Estimated by a model fitted to DFT

When hexagonal ZnS(10-10) grown on trigonal Ge2Sb2Te5(0001) is calculated with estimated r2SCAN+rVV10, the W_sep is 0.3 J/m^2.
We ran estimated r2SCAN+rVV10 on rhombohedral NaYS2(0001) grown on rhombohedral Ba2PCl(0001) and found that its W_sep is 0.2 J/m^2.